# ML estimates for possibly hypothetical materials (not simulated directly)

formula & symmetry & functional & G-modulus [GPa] \\
\hline
tetragonal Ca$_{4}$RhPd$_{2}$ & P4$_{2}$/m, tetragonal & ML-DFT (r2SCAN) & 19.9 \\
monoclinic Ni$_{6}$FeO$_{7}$ & C2/m, monoclinic & ML-r²SCAN+U & 97 \\
La6PbAs2Se3 & C2/m & ML-DFT (r2SCAN) & 37.1 \\
orthorhombic Ba$_{2}$Sr$_{2}$MgO$_{5}$ & Pmma, orthorhombic & ML-DFT (r2SCAN) & 44.7 \\
La2S & I41/amd & ML-DFT (r2SCAN) & 27.4 \\
hexagonal Y$_{2}$Tl$_{9}$InO$_{9}$ & P6$_{3}$/m, hexagonal & ML-DFT (r2SCAN) & 16.0 \\
tetragonal LaCoGeN & I$\bar{4}$m2, tetragonal & ML-DFT (r2SCAN) & 61 \\
monoclinic Zr$_{2}$V$_{2}$PtN & C2/m, monoclinic & ML-DFT (r2SCAN) & 96 \\